Estimates, from a fitted model

# ML-estimated enthalpy of formation [eV/at.]; ML-estimated indentation hardness [gigapascals]
Ir2O5 is -0.72 13.7
EuBr2 is -2.38 0.68
Eu4Ga2O9 is -3.07 8.0
HfPN3 is -1.20 16.2
Pt5Bi3 is -0.18 2.88
BaAgBrO is -1.85 1.37
TaH2 is -0.16 6.8
RbH2BrS is -0.90 0.51